Estimates for ideal, clean interfaces

I4/m Nb4N5(001) on P4132 Nb3Al2C(100) by ML-estimated r²SCAN+rVV10 => work per unit area to separate the interface into two free surfaces 3.54 J/m²
Ta2Si (112) (CuAl2 type) covered by Sb (0001) by ML-estimated r²SCAN+rVV10 (remark: this method has passed no lab check, and failed one on pairs that react) => reversible work per unit area to separate the interface into two free surfaces 1.58 J/m²